| Crystal | Symmetry | System | Method | Tensile surface stress averaged over directions [N/m] |
|---|---|---|---|---|
| Mo2As(101) slab | P4/nmm, No. 129 | - | ML-r2SCAN | 1.7 |
| Ca2Hf7O16(0001) slab | R-3, No. 148 | - | ML-r2SCAN | 4.4 |
| LiAl5Ti2O12 | Pbam | (010) surface | ML-r2SCAN | -0.1 |
| LaLuTe3(110) slab | Pnma, No. 62 | - | ML-r²SCAN+rVV10 | 0.6 |
| Zr2CN(0001) slab | R-3m, No. 166 | - | ML-r2SCAN | -1.0 |
| Sr6As3P(011) slab | P2_1/c, No. 14 | - | ML-r²SCAN+rVV10 | 0.2 |
| KTl4Np3O12(310) slab | Im-3m, No. 229 | - | ML-r2SCAN | 0.2 |
| Ti2N3 | R-3c | (0001) surface | ML-r2SCAN | -1.5 |
| K2C2O4(111) slab | Pbam, No. 55 | - | ML-r2SCAN | 0.1 |
| Sc2NiCuPd4(100) slab | Amm2, No. 38 | - | ML-r2SCAN | 1.4 |
| Ra2IrO4(101) slab | I4/mmm, No. 139 | - | ML-r2SCAN | 1.5 |
| MgZr9TaMo4(001) slab | P1, No. 1 | - | ML-r2SCAN | 1.2 |
| Zr6CoSb2(10-10) slab | P-62m, No. 189 | - | ML-r2SCAN | 0.3 |
| Hf4Cr6Ag2O27(11-2) slab | C2/c, No. 15 | - | ML-r2SCAN | 0.7 |
| AlHfN2(111) slab | P4/mmm, No. 123 | - | ML-r2SCAN | 3.2 |
| LuCuP2 | C222 | (110) surface | ML-r2SCAN | 0.5 |
| NdAu3Al7 | R-3c | (10-11) surface | ML-r2SCAN | 0.8 |
| YCoAl5 | P-3 | (10-10) surface | ML-r2SCAN | 1.3 |
| Ca2MgSbN | P4/mmm | (001) surface | ML-r2SCAN | 1.0 |
| As6Sb5Se(010) slab | C2/m, No. 12 | - | ML-r2SCAN | 0.4 |
| Ca2Pd2Ge | C2/c | (001) surface | ML-r2SCAN | 1.2 |
| TiVCr2Pt2(101) slab | P1, No. 1 | - | ML-r2SCAN | 0.9 |
| K2BaGa3Cu5O12(0001) slab | P6_3/mmc, No. 194 | - | ML-r²SCAN+U | 0.2 |
| Ca3Lu2O6 | I4/mmm | (110) surface | ML-r2SCAN | 0.9 |
| CaPtSb(001) slab | Pnma, No. 62 | - | ML-r2SCAN | 0.8 |
| TbInF4(010) slab | Cm, No. 8 | - | ML-r2SCAN | 0.3 |
| Ba3Si2Al6O16(21-2) slab | P1, No. 1 | - | ML-r2SCAN | 0.2 |
| SrO | Pnma | (101) surface | ML-r²SCAN+rVV10 | 0.6 |
| Au4TiTe4(101) slab | I-42m, No. 121 | - | ML-r2SCAN | 0.1 |
| GaPt4Al3(0001) slab | R-3m, No. 166 | - | ML-r2SCAN | 1.5 |
| ScHf5N6 | C2/m | (010) surface | ML-r2SCAN | 2.5 |
| YAg2In(111) slab | Fm-3m, No. 225 | - | ML-r2SCAN | 1.2 |